ML-HSE06 gives cubic Y₃Co₃Sb₄ (I4̄3d) a predicted band gap E_g of 0.0 eV.

ML-HSE06 gives Y6Si2Te3Se (C2/m) a predicted band gap E_g of 0.0 eV.

ML-HSE06 predicts that triclinic CsAu(SO₄)₂ (P1̄) has a predicted band gap E_g of 3.3 eV.

ML-HSE06 predicts that monoclinic AgPtO₄ (P2₁/c) has a predicted band gap E_g of 0.0 eV.

ML-HSE06 predicts that cubic LaCu₄Pt (F4̄3m) has a predicted band gap E_g of 0.0 eV.

ML-HSE06 gives rhombohedral Hf₃Zr₅N₈ (R3̄m) a predicted band gap E_g of 0.0 eV.

ML-GW (G0W0@r2SCAN) gives monoclinic InTiO₄ (P2₁/c) a predicted band gap E_g of 3.1 eV.

ML-HSE06 predicts that NaLaZrO4 (P-421m) has a predicted band gap E_g of 5.1 eV.

ML-HSEsol gives orthorhombic ZnNP (I2₁2₁2₁) a predicted band gap E_g of 1.9 eV.

ML-HSE06 predicts that monoclinic CsK₂TlBr₄ (P2/m) has a predicted band gap E_g of 4.6 eV.

ML-HSE06 predicts that Sc2BiSe (P63/mmc) has a predicted band gap E_g of 0.0 eV.

ML-GW (G0W0@r2SCAN) gives cubic LiBe₄B₃N₆ (Im3̄m) a predicted band gap E_g of 4.9 eV.

ML-HSE06 gives triclinic Ba₂Ca₃Si₂N₆ (P1̄) a predicted band gap E_g of 2.9 eV.

ML-HSE06 gives triclinic BiZnO(AsO₄) (P1̄) a predicted band gap E_g of 4.6 eV.

ML-HSE06 gives rhombohedral MgPtO₃ (R3̄) a predicted band gap E_g of 3.8 eV.

ML-HSE06 predicts that ZnInGaSe4 (Cm) has a predicted band gap E_g of 1.6 eV.

ML-HSE06 gives orthorhombic ScTaPt₂Ru₂ (Pmn2₁) a predicted band gap E_g of 0.0 eV.

ML-HSE06 predicts that SnTa2O6 (P21/m) has a predicted band gap E_g of 3.2 eV.

ML-HSE06 predicts that monoclinic C₁₆H₁₃BrO₂ (P2₁) has a predicted band gap E_g of 3.7 eV.

ML-HSE06 gives CaDyTl3O7 (P-1) (remark: 4f levels left out) a predicted band gap E_g of 1.7 eV.

ML-HSE06 gives orthorhombic Ba₅Sc₂Sn₂O₁₃ (Cmcm) a predicted band gap E_g of 0.2 eV.

ML-HSE06 predicts that orthorhombic La₂In₂Sn₂Pt₃Rh₅ (Cmmm) has a predicted band gap E_g of 0.0 eV.

ML-HSE06 gives Sr9Sc6O26 (P63/mcm) a predicted band gap E_g of 4.0 eV.

ML-HSE06 gives YRh2InTe4 (I-42m) a predicted band gap E_g of 0.0 eV.

ML-HSE06 predicts that orthorhombic CsMgCd₃Sb₃ (Pmm2) has a predicted band gap E_g of 0.6 eV.

ML-HSE06 predicts that triclinic CdZnCl₄ (P1) has a predicted band gap E_g of 5.0 eV.

ML-HSE06 predicts that triclinic S₅H₇N₅O₆ (P1̄) has a predicted band gap E_g of 4.8 eV.

ML-HSE06 predicts that triclinic Ti₈Ge₁₅IrO₄₈ (P1) has a predicted band gap E_g of 2.4 eV.

ML-HSE06 gives BaMg3TiZnAu3 (C2/m) a predicted band gap E_g of 0.0 eV.

ML-HSE06 gives orthorhombic Zn₁₀In₁₃Te₁₀As₉P₄ (Cmc2₁) a predicted band gap E_g of 1.2 eV.

ML-HSE06 predicts that hexagonal RbPd₃O₉ (P6/mmm) has a predicted band gap E_g of 0.0 eV.

ML-HSE06 predicts that Na4LuMn9Te2O21 (P21) has a predicted band gap E_g of 2.5 eV.